Estimates, from a fitted model

# ML-estimated static relative permittivity; ML-estimated thermal conductivity [W m⁻¹ K⁻¹]
DyZrO3 17.9 6.9
GdYSe3 (Pnma) 19.6 1.08
Ba0.2Sr0.8GeO3 10.7 2.07
Cs2MnN4O12 5.5 1.15
Al2Cu0.09Zn0.91O4 8.5 10.2
Al0.84In0.16N 9.9 15.4
GdNa3Nb4O15Sr2 39.3 1.42
ordered Sb0.5As1.5Zn 16.6 3.18
Ga0.96C0.04N (P63mc) 10.1 45.5
Cu1.92P0.096N0.024O0.96 8.3 2.36
Ga2K2O7Sb2 8.7 1.75
Ca3TiBe2Se2As6O20 (P-3c1) 9.4 2.20
Bi2Se2O (Pnma) 155 0.96
Ti0.1Sn0.9PbO3 (P4mm) 121 2.52
In2AlSb3 14.8 4.96
Li2EuC2O6 7.7 2.81
Ba1.5Sr1.5Y4O9 21.3 1.60
Y2CoCuSe5 15.7 1.56
Ba2Sr3Nb4O15 56 1.29
Ca4Nd0.8Dy0.2B3O10 (Cm) 10.9 2.06
Na0.2K0.8F 5.7 3.62
Na0.9Ag1.1MoO4 8.3 1.20
Ba0.13Sr0.87TiO3 (Pm-3m) 390 6.9
Na2SrGeSe4 11.2 1.10
Fe4PAgS5O24 9.7 3.23
LaCeTaO6 26.1 2.83
ZnInPO 12.2 8.3
Pr3LaWO9 23.4 1.25
Ti3GeO8 40.2 4.51
La1.83Sr0.17CuO4 26.3 2.88
K2BaV4S12 11.0 0.88
NaTa0.77Nb0.23O3 90 2.15